Neural-network predictions for materials that may not exist (not first-principles results).

formula; space group; theory; remark; result
YMnFe3B8; Immm; ML-r2SCAN; -; bulk elastic modulus 215 GPa
triclinic BaGe3PtS9(0 0 1); P-1; ML-RPBE; -; O adsorption energy (RPBE) 1.90 eV
NbPt on amorphous SiO2; -; ML-r2SCAN; a learned potential made the glass; unrelaxed Wad 1.30 J/m2
triclinic CrMgGd2O6; P-1; ML-r²SCAN+U; -; me* 4.4 mₑ
monoclinic ordered Sr2FeTe3I0.5Cl0.5; Pm; ML-r2SCAN; -; optical dielectric constant calculated with r2SCAN 6.94
triclinic NiBiPb6TlSi6O21; P-1; ML-r2SCAN; -; low-frequency dielectric constant 19.9
a-In–Sn–Ge–Se (18 at.% In, 3 at.% Sn, 5 at.% Ge and 74 at.% Se); -; ML-r²SCAN+rVV10; a learned potential made the glass; modulus of elasticity 22.1 GPa
monoclinic Ba2Au2Pd3; C2/m; ML-r2SCAN; -; enthalpy of formation -0.61 eV/atom